Estimated by a model fitted to DFT

Ia-3 La2O3(110) on P-3m1 BaMg2Bi2(10-11) / surrogate r2SCAN+rVV10 / work of interfacial separation: 1 J/m2
I4/mmm Pt2Si(101) on P21/c La2SiO5(100) / surrogate r2SCAN+rVV10 (remark: this method failed a lab check: work of separation) / work of interfacial separation: 1.04 J/m2